ML-r2SCAN meta-GGA gives the AgPt/a-HfSiO4 interface (remark: a learned potential made the glass; this method failed a lab check) an effective work function of 4.49 eV. ML-r2SCAN meta-GGA predicts that the Ti3Be/a-Al2O3 interface, with 4.5 O/nm² at the interface (remark: a learned potential made the glass; this method failed a lab check) has an effective work function of 3.72 eV. ML-r2SCAN meta-GGA gives the crystalline Sc3HfN4/a-ZrO2 interface (remark: a learned potential made the glass; this method failed a lab check) an effective work function of 3.54 eV. ML-r2SCAN meta-GGA predicts that the Y3Zn/a-HfO2 interface (remark: a learned potential made the glass; this method failed a lab check) has an effective work function of 3.30 eV. ML-r2SCAN meta-GGA gives the InPt/a-ZrO2 interface (remark: a learned potential made the glass; this method failed a lab check) an effective work function of 4.19 eV. ML-r2SCAN meta-GGA predicts that the Zn/a-Al2O3 interface, with 4.5 O/nm² at the interface (remark: a learned potential made the glass; this method failed a lab check) has an effective work function of 4.64 eV. ML-r2SCAN meta-GGA predicts that the crystalline Pb3Ba/a-ZrO2 interface, with 7 O/nm² at the interface (remark: a learned potential made the glass; this method failed a lab check) has an effective work function of 4.43 eV. ML-r2SCAN meta-GGA gives largely disordered AuLa on amorphous Al2O3 with 2 O/nm² between them (remark: a learned potential made the glass; this method failed a lab check) an effective work function of 3.30 eV. ML-r2SCAN meta-GGA predicts that the crystalline YC/a-ZrO2 interface (remark: a learned potential made the glass; this method failed a lab check) has an effective work function of 3.54 eV. ML-r2SCAN meta-GGA predicts that the crystalline WZrN2/a-HfSiO4 interface, with 2 O/nm² at the interface (remark: a learned potential made the glass; this method failed a lab check) has an effective work function of 4.88 eV. ML-r2SCAN meta-GGA predicts that the crystalline Ti3AlC4/a-HfO2 interface (remark: a learned potential made the glass; this method failed a lab check) has an effective work function of 3.52 eV. ML-r2SCAN meta-GGA gives the Al3Ir/a-HfSiO4 interface (remark: a learned potential made the glass; this method failed a lab check) an effective work function of 3.97 eV.